cubic BeS(111)B/orthorhombic KO(111) stack by ML-r2SCAN+rVV10 with HSE06 band edges → hole barrier from BeS into KO -0.69 eV
orthorhombic TlBiLa2Se6 (Ibca), (111) slab by ML-r2SCAN → specific surface energy 0.32 J/m^2
cubic WAl6Sr4O16 (I-43m) by ML-r2SCAN → formation enthalpy -3.22 eV atom⁻¹
In0.6875Ga0.3125As0.25P0.75/In0.875Ga0.125As0.875P0.125 on In0.25Al0.75As(001) by ML-HSE06 + SOC (remark: this method failed a lab check) → hole barrier from In0.6875Ga0.3125As0.25P0.75 into In0.875Ga0.125As0.875P0.125 -0.43 eV
triclinic SrSbS2F (P-1) by ML-r2SCAN+rVV10 → electron band mass 0.48 m0
Zr7Ge16TcO48 (P-31m), (11-20) surface by ML-r2SCAN → specific surface energy 1.32 J/m^2
rhombohedral SrRbAsHF7 (R-3) by ML-r2SCAN → valence-band hole effective mass 17.6 m0
monoclinic zinc metaphosphate (ZnP2O6) (C2/c), Li on the Zn site (LiZn) by ML-DD-RSH-CAM (remark: further charges may be stable) → (-1/0) CTL above the VBM 2.64 eV